Estimates, from a fitted model

# ML-estimated optical dielectric constant; ML-estimated mean atomic volume [Å^3]
TlBTe2: 10.5 27
TlInS0.8Se1.2: 8.1 27
Bi0.08Y0.92NbO4: 4.67 12.4
Lu0.97Sc0.03F3: 2.38 12.0
Hg0.2Cu0.8F2: 2.60 12.4
dichlorine oxide: 3.81 22
Zn3Cs8N2O12: 2.75 21
NiPO3 (C2/m): 3.20 10.9
KFeMo2O8: 3.72 16.4
erbium aluminate: 3.69 10.1
RbNbGeO5: 3.62 15.2
FeMgTe2: 9.6 26
BrF14Na3Zn3: 2.01 13.1
Pb3AgFe3MgO11: 6.0 12.5
HoCo3O6: 6.3 10.2
ZrSiSe4: 7.6 25
K0.67Rb0.33Br: 2.33 38
Na2CoS2: 4.19 20
Cr2Mg2BaP4: 10.5 19.6
LaNa3As2: 8.9 25
NbSiLiO5: 3.68 11.6
FeIn2O4: 4.15 12.6
Cr2PdSe4 (Fd-3m): 13.1 19.6
CuTa2S5: 15.0 19.6